Machine-learning estimates, not calculations

When the 1NN complex of Ga at a site normally held by Zr with substitutional Ba on the Hf site in Hf0.5Zr0.5O2 in hafnia's polar orthorhombic form, with Hf and Zr in alternate (001) planes is calculated with estimated HSE06, the binding energy (positive if they attract) (Ba_Hf(0) + Ga_Zr(0) → Ba_Hf–Ga_Zr(0)) is 1.33 eV.
We ran estimated HSE06 on Ru substituting for Ge paired with an Y_Ge substitution in Ge-I (remark: shallow levels aren't counted) and found that its 0/-1 level relative to the VBM is 0.74 eV.
We ran ML-predicted HSE06 on the As-on-Al substitution and As at a site normally held by Al side by side in corundum (Al2O3) (remark: shallow levels aren't counted) and found that its transition level below conduction band (+2/0) is 4.2 eV.
We ran ML-HSE06 on the nearest-neighbour configuration of a vacancy left by a missing Al atom and the Se_N substitutional defect in wurtzite AlN (P63mc) and found that its charge-conserving binding energy for Se_N(+1) + v_Al(0) → Se_N–v_Al(+1) is 3.13 eV.